Values estimated by a neural network for real and hypothetical materials (not simulated directly).

When tetragonal Sn2ZnPdBe in P4/nmm is calculated with ML-DFT (r2SCAN), the DOS at EF is 0.29 per eV per atom.
When CaMnAl in Amm2 is calculated with ML-DFT (r2SCAN), the DOS at EF is 0.49 per eV per atom.
When monoclinic CuIn3O in C2/m is calculated with ML-DFT (r2SCAN), the DOS at EF is 0.24 per eV per atom.
When orthorhombic Sn3Pt2PdLa2Sr in Amm2 is calculated with ML-DFT (r2SCAN), the DOS at EF is 0.34 per eV per atom.
When hexagonal AlVW in P63/mmc is calculated with ML-DFT (r2SCAN), the DOS at EF is 0.55 per eV per atom.
We ran ML-DFT (r2SCAN) on orthorhombic AlBaGe2 in Cmcm and found that its DOS at EF is 0.30 per eV per atom.
We ran ML-DFT (r2SCAN) on tetragonal SnInSc2 in P4/mmm and found that its DOS at EF is 0.59 per eV per atom.
We ran ML-DFT (r2SCAN) on trigonal BiRh3Mg2 in P-3m1 and found that its DOS at EF is 0.35 per eV per atom.